Machine-learning estimates for materials that may not exist (not first-principles results):

[ML-r²SCAN] crystalline HfWN2 on amorphous HfO2 (remark: a learned potential made the glass; this method failed a lab check): effective workfunction Φ_eff = 4.41 eV
[ML-r²SCAN] Ni alloyed with Se (T = 750 K): Gibbs free energy of grain boundary segregation = -0.89 eV
[ML-r2SCAN+rVV10 with HSE06 band edges] MgGa2O4(001) (spinel type) covered by TiN(001): Schottky barrier Φn = 0.45 eV
[ML-r²SCAN] tetragonal Hf4Zr3N(100) slab in #139: electron work function = 3.83 eV
[ML-r²SCAN] orthorhombic Pt3AgZn4 in #47: plasma frequency ωp = 7.02 eV
[ML-DD-RSH-CAM] CaP2O6 in Cc, I on O's site (remark: further charges may be stable): (0/1+) donor level above the valence band = 6.50 eV
[ML-r²SCAN] tetragonal PbP in #107 (remark: without LO-TO splitting): ω_max(Γ) = 330 cm-1
[ML-r²SCAN] InCdTeSb in R3m, (10-14) surface: IP = 4.99 eV
[ML-r2SCAN+rVV10] Ba2MnS3 in Cmcm: electron effective mass = 0.62 mₑ
[ML-r2SCAN+rVV10] cubic SrO(100) on a hexagonal Mg(10-10) substrate, coincidence cell 3 (remark: this method failed a lab check): interfacial work of separation = 0.82 J/m2
[ML-HSE06+SOC] junction between In0.25Al0.625Ga0.125Sb and AlAs0.0625Sb0.9375 (substrate: InP(001)) (remark: this method failed a lab check): band offset CBM(AlAs0.0625Sb0.9375) − CBM(In0.25Al0.625Ga0.125Sb) = -0.01 eV
[an ML model of the study of a defect (r2SCAN+rVV10, against HSE06's band edges)] tetragonal MgZnTe2 in #115, Te-site I (remark: further charges may be stable): E_f(defect) at EF = (EV + EC)/2 for the most favorable chemical potentials = 0.43 eV
[ML-r2SCAN+U+rVV10] BaLaCoO4 in P212121: bulk modulus B = 110 GPa
[ML-r²SCAN] cubic TiPdZn2 in #216: bulk modulus B = 145 GPa
[ML-r²SCAN] orthorhombic Ba3C2O6 in #55: static relative permittivity = 11.1
[an ML model of a learned potential] amorphous Ge34Si12Sb10Se26Te18: density = 4.64 g/cm^3